These calculated values have been blurred a little, so none is exact.

The table lists the approximate DFT-HSE06 Ec − ε(0/1-) for the C–Li complex (C_Ga–Li_Ga) in gallium nitride as about 1.51 eV.
When the Si–Si complex (Si_La–Si_La) in hexagonal lanthanum oxide is treated with approximate DFT-HSE06, the Ec − ε(2+/0) is 0.92 eV.
This section concerns the Al–As complex (Al_Si–As_Si) in low quartz (silica), whose Ec − ε(1+/0) in approximate DFT-HSE06 is 7.45 eV.
In the approximate DFT-HSE06 description of Si on In's site next to a vacancy of P in zinc-blende InP (F-43m) (remark: at or just beyond a band edge in HSE06), the Ec − ε(0/1-) is about -0.09 eV.
Result for the Ca–vacancy complex (Ca_Al–Va_O) in alpha-alumina, approximate DFT-HSE06 level, Ec − ε(0/1-): 3.43 eV.
For the Ec − ε(0/2-) for the Ca–S complex (Ca_Hf–S_O) in m-hafnium oxide, the approximate DFT-HSE06 value is about 2.69 eV.
